These calculated values have been blurred a little, so none is exact

formula; space group; case; functional; remark; result
cubic Sc2O3; -; F(O)-Mg(Sc) complex; approximate HSE; a level of F_O–Mg_Sc(-2) may be missing; transition level above valence band (0/-2) 5.49 eV
HfO2; Pca21; Al on Hf's site next to Zr on Hf's site; approximate HSE; -; transition level above valence band (+1/0) 0.39 eV
GaN; -; B(Ga)-Be(Ga) complex; approximate HSE; -; transition level above valence band (0/-1) 0.98 eV
AlN; -; Si(Al)-V(N) complex; approximate HSE; -; transition level above valence band (0/-1) 4.99 eV
α-Al2O3; R-3c, No. 167; C(Al)-Ga(Al) complex; approximate HSE; -; transition level above valence band (+3/+2) 0.02 eV
4H-SiC; -; C(Si)-V(Si) complex; approximate HSE; C_Si–v_Si can rearrange into a lower defect; transition level above valence band (0/-1) 1.66 eV
BN; F-43m, No. 216; C(B)-C(B) complex; approximate HSE; -; transition level above valence band (+1/0) 4.19 eV
zinc-blende Si0.5Ge0.5; -; P(Ge)-V(Ge) complex, an ordered alloy; approximate HSE; "P_Ge–v_Ge(0) can rearrange into a lower defect; P_Ge–v_Ge(-1) can rearrange into a lower defect; the host may rearrange around P_Ge–v_Ge(-1); P_Ge–v_Ge can rearrange into a lower defect"; transition level above valence band (0/-1) 0.75 eV
m-ZrO2; -; Ge(Zr)-N(O) complex; approximate HSE; -; transition level above valence band (+3/+1) 2.57 eV
ZrSiO4; I41/amd; N on O's site; approximate HSE; "N_O(+5) can rearrange into a lower defect; N_O(+5) may not be converged; the host may rearrange around N_O(+4); the host may rearrange around N_O(+5)"; transition level above valence band (+5/+4) 1.23 eV
ordered Hf0.5Zr0.5O2; Pc, No. 7; Ga(Hf)-V(O) complex, an ordered alloy; approximate HSE; -; transition level above valence band (-1/-2) 5.68 eV
cubic In2O3; -; N(O)-H(i) complex; approximate HSE; N_O–H_i(+4) may not be converged; transition level above valence band (+4/+3) 0.95 eV
sinoite (Si2N2O); -; N(O)-V(O) complex; approximate HSE; -; transition level above valence band (+2/+1) 0.78 eV
Si; -; Sn(Si)-Cu(i) complex; approximate HSE; -; transition level above valence band (+1/0) 1 eV
monoclinic Ga2O3; -; S(O)-Ga(i) complex; approximate HSE; at or just beyond a band edge in HSE06; transition level above valence band (+1/-1) 4.53 eV
alpha-quartz GeO2; -; H(i)-H(i) complex; approximate HSE; -; transition level above valence band (+2/0) 3.42 eV